Machine-learning estimates, not calculations

{"formula": "HfZrO4", "sg": "Pc", "case": "La_Zr-Re_Zr pair, an ordered alloy", "xc": "ML-HSE06", "binding energy for E_F pinned at the host's own trapped hole's level [eV]": -0.05}
{"formula": "zinc-blende SiGe", "sg": "F-43m", "case": "single Ga atom replacing Ge in the first coordination shell of substitutional Be on the Si site, an ordered alloy", "xc": "ML-predicted HSE06", "remark": "shallow levels aren't counted", "transition level below conduction band (-2/-3) [eV]": 0.54}
{"formula": "bulk 2H-MoS2", "case": "Li atom occupying a Mo site paired with Ti on the Mo site", "xc": "ML-HSE06", "remark": "shallow levels aren't counted", "energy of the -1/-2 transition above the valence band top [eV]": 0.69}
{"formula": "silicon", "case": "Sb_Si substitutional defect paired with Ag at a site normally held by Si at nearest-neighbour distance", "xc": "ML-predicted HSE06", "remark": "shallow levels aren't counted", "thermodynamic charge transition level (0/-1) from the valence band [eV]": 0.79}
{"formula": "monoclinic HfO2", "case": "Te_O-Ni_i complex", "xc": "surrogate HSE06", "binding energy (positive if they attract) (Te_O(0) + Ni_i(+1) → Te_O–Ni_i(+1)) [eV]": 0.67}
{"formula": "GeO2", "sg": "P42/mnm", "case": "+1 state of Co in interstitial configuration, rutile", "xc": "ML-predicted r2SCAN", "activation energy for migration [eV]": 0.6}
{"formula": "InP", "case": "Se_P–V_P pair carrying total charge -2, zinc-blende", "xc": "surrogate r2SCAN", "migration barrier [eV]": 2.39}
{"formula": "diamond", "case": "As_C-Cl_i pair", "xc": "ML-estimated HSE06", "equilibrium binding energy at mid-gap [eV]": -0.18}